Machine-learning estimates, not calculations

We ran ML-r2SCAN+rVV10 on hexagonal Ti(10$\bar{1}$0) deposited on hcp Lu(10$\bar{1}$1) and found that its work of separation per unit area is 3.2 J m-2.

When rutile IrO$_{2}$(110) deposited on tetragonal Sr$_{4}$As$_{2}$O(101) is calculated with ML-r2SCAN+rVV10 (remark: this method failed a lab check: work of separation), the work of separation per unit area is 1.9 J m-2.

We ran ML-r2SCAN+rVV10 on a Zn(0001)/orthorhombic perovskite-type CaTiO$_{3}$(001) stack (remark: this method failed a lab check: a work of adhesion's change between two substrates) and found that its interface separation energy is 0.6 J m-2.

We ran ML-r2SCAN+rVV10 on cubic Mo$_{3}$Si(110) deposited on hexagonal LiPd(10$\bar{1}$1) and found that its work of separation per unit area is 3 J m-2.

When orthorhombic OsP$_{2}$(010) deposited on cubic LiCl(100) is calculated with ML-r2SCAN+rVV10, the work of separation per unit area is 0.3 J m-2.

When Fm-3m Ir(110) on Fm-3m RbF(100) is calculated with ML-r2SCAN+rVV10 (remark: this method failed a lab check: work of separation), the work of separation per unit area is 0.7 J m-2.

We ran ML-r2SCAN+rVV10 on cubic LaZn(110) deposited on monoclinic Pd$_{7}$Se$_{2}$(10$\bar{1}$) and found that its work of separation per unit area is 3.3 J m-2.

When bcc K(111) deposited on α-Ga(100) is calculated with ML-r2SCAN+rVV10, the work of separation per unit area is 1.2 J m-2.

When cubic Rb$_{2}$S(111) deposited on perovskite YScO$_{3}$(110) is calculated with ML-r2SCAN+rVV10, the work of separation per unit area is 1 J m-2.

When tetragonal Zr$_{3}$Te(100) deposited on cubic SrTiO$_{3}$(100) is calculated with ML-r2SCAN+rVV10 (remark: this method failed a lab check: work of separation), the work of separation per unit area is 2.7 J m-2.

We ran ML-r2SCAN+rVV10 on orthorhombic SrSn(010) deposited on bcc V(100) and found that its work of separation per unit area is 1.3 J m-2.

When P63/mmc Ta4AlC3(0001) on Im-3m Ta(111) is calculated with ML-r2SCAN+rVV10, the work of separation per unit area is 4.3 J m-2.

We ran ML-r2SCAN+rVV10 on P-6m2 NbN(10-10) on Pm-3m PdCu3(110) and found that its work of separation per unit area is 2.1 J m-2.

We ran ML-r2SCAN+rVV10 on a Tl2PtCl6(111)/Rb2Te(111) junction and found that its work of separation per unit area is 0.3 J m-2.

We ran ML-r2SCAN+rVV10 on Fm-3m NbC(100) on P21/c Co2Al9(101) and found that its work of separation per unit area is 2.2 J m-2.

We ran ML-r2SCAN+rVV10 on bcc Ta(100) deposited on β-Mo$_{2}$N(001) and found that its work of separation per unit area is 4.1 J m-2.

We ran ML-r2SCAN+rVV10 on CsCl-type SmRh(110) deposited on rhombohedral GeTe(11$\bar{2}$0) (remark: this method failed a lab check: work of separation) and found that its work of separation per unit area is 1.8 J m-2.

When fcc Cu(110) deposited on tetragonal Li$_{2}$CN$_{2}$(100) is calculated with ML-r2SCAN+rVV10 (remark: this method failed a lab check: work of separation), the work of separation per unit area is 0.9 J m-2.

When trigonal Ta$_{2}$C(0001) deposited on L21 Co$_{2}$FeAl(110) is calculated with ML-r2SCAN+rVV10, the work of separation per unit area is 5 J m-2.

When Fd-3m TiW(110) [bcc (110)] on Ibam Ba2ZnAs2(010) is calculated with ML-r2SCAN+rVV10 (remark: this method failed a lab check: work of separation), the work of separation per unit area is 1.4 J m-2.

When Pm-3m SrMnO3(100) on I-42m Zr3GeO8(001) is calculated with ML-r2SCAN+rVV10, the work of separation per unit area is 1.8 J m-2.

We ran ML-r2SCAN+rVV10 on cubic HoTe(100) deposited on rock-salt LaBi(100) and found that its work of separation per unit area is 0.8 J m-2.

We ran ML-r2SCAN+rVV10 on cubic HfN(100) deposited on rhombohedral BaGeF$_{6}$(10$\bar{1}$0) (remark: this method failed a lab check: work of separation) and found that its work of separation per unit area is 1.4 J m-2.

We ran ML-r2SCAN+rVV10 on Fd-3m Si(110) on P6/mmm Li3N(10-10) and found that its work of separation per unit area is 1.8 J m-2.

We ran ML-r2SCAN+rVV10 on tetragonal Hf$_{5}$Te$_{4}$(100) deposited on bcc Cr(111) and found that its work of separation per unit area is 1.8 J m-2.

We ran ML-r2SCAN+rVV10 on hexagonal Mg(10$\bar{1}$1) deposited on hexagonal VP(10$\bar{1}$0) and found that its work of separation per unit area is 2 J m-2.

When R3m KBrO3(11-20) on I-42d AgAlS2(110) is calculated with ML-r2SCAN+rVV10, the work of separation per unit area is 0.7 J m-2.

We ran ML-r2SCAN+rVV10 on Fm-3m Co2MnSi(111) on I4/mcm Zr2Ni(110) and found that its work of separation per unit area is 4.6 J m-2.

We ran ML-r2SCAN+rVV10 on P-3m1 HfTe2(0001) on C2/m Nb6C5(021) and found that its work of separation per unit area is 1.1 J m-2.

When tetragonal MnGa(001) deposited on tetragonal MoO$_{2}$(001) is calculated with ML-r2SCAN+rVV10, the work of separation per unit area is 2.7 J m-2.

When orthorhombic MgSiN$_{2}$(010) deposited on monoclinic ZrS$_{3}$(001) is calculated with ML-r2SCAN+rVV10, the work of separation per unit area is 0.4 J m-2.

When cubic NbO(100) deposited on tetragonal Ta$_{2}$B(001) is calculated with ML-r2SCAN+rVV10, the work of separation per unit area is 4.7 J m-2.